Machine-learning estimates

[an ML model of a dielectric-dependent hybrid + SOC] NaNbO3/K0.5Na0.5Ta0.5Nb0.5O3 heterojunction, strained to Ba0.5Sr0.5HfO3 (001) (remark: this method failed a lab check): hole barrier from the first layer into the second = 0.14 eV
[an ML model of a dielectric-dependent hybrid + SOC] β-Al0.25Ga1.75O3/β-Al0.25In0.5Ga1.25O3 on β-AlIn0.5Ga0.5O3(010) (remark: this method failed a lab check): hole barrier from the first layer into the second = -0.07 eV
[an ML model of a dielectric-dependent hybrid + SOC] K0.5Ag0.5Nb0.5Sb0.5O3/KNb0.5Ta0.5O3 heterojunction, strained to BaSn0.25Ti0.75O3 (001) (remark: this method failed a lab check): hole barrier from the first layer into the second = -0.04 eV
[an ML model of a dielectric-dependent hybrid + SOC] β-Al0.75In0.5Ga0.75O3/β-AlGa0.75In0.25O3 heterojunction, strained to β-Al0.75Ga1.25O3 (010) (remark: this method failed a lab check): hole barrier from the first layer into the second = 0.16 eV